Surrogate-model predictions

Within ML-r²SCAN+rVV10, Pm-3m YZn(110)/F-43m YNiSb(110) (remark: this method failed a lab check: work of separation) is found to have a W_sep of 2.23 J m⁻².

Within ML-r²SCAN+rVV10, P-3m1 Sb2Te(0001) on P-3m1 Li2CeN2(0001) (remark: this method failed a lab check: work of separation) is found to have a W_sep of 0.46 J m⁻².

P6/mmm AlB₂(10-12)/Cmcm NiB(010) was studied in ML-r²SCAN+rVV10, where its W_sep equals 2.69 J m⁻².

Within ML-r²SCAN+rVV10, Pnma Cr3C(010) on P-6m2 TaN(11-20) is found to have a W_sep of 4.96 J m⁻².

Within ML-r²SCAN+rVV10, Fm-3m InTe(111)/Fm-3m DyH₂(111) is found to have a W_sep of 1.36 J m⁻².

Within ML-r²SCAN+rVV10, Au(001) on TiC(001) (remark: this method has passed no lab check, and failed one on pairs that react) is found to have a W_sep of 1.86 J m⁻².

Within ML-r²SCAN+rVV10, P-3m1 Zr5Te6(11-20) on Fm-3m Th(100) is found to have a W_sep of 1.99 J m⁻².

Within ML-r²SCAN+rVV10, Pmmn TaNi3(001) on P4/mbm Hf3Si2(100) is found to have a W_sep of 4.09 J m⁻².